Pt$_{2}$TiLi (P4/mmm, #123) by ML-r²SCAN (remark: probably metallic, and in good metals electrons carry most of the heat) => minimum lattice thermal conductivity 0.83 W/(m K)
NaBeInCl4 (P21/m) by ML-r2SCAN+rVV10 shifted to the HSE06 gap => onset of direct absorption at 10 per μm 5.0 eV
USc$_{3}$K$_{3}$S$_{8}$ (R-3m, #166) by ML-r2SCAN+rVV10 => transverse sound speed 2.8 km/s
RbBrF4 (Immm) by ML-r²SCAN => refractive index 1.54